Learned estimates of DFT results for materials that may not exist:

Calculations on InN2Sc in No. 10 with ML-r2SCAN yield an electronic contribution to the dielectric constant of 7.67. With ML-r2SCAN, we obtain for Ba7Bi6Ca14Te12 in No. 146 an electronic contribution to the dielectric constant of 7.09.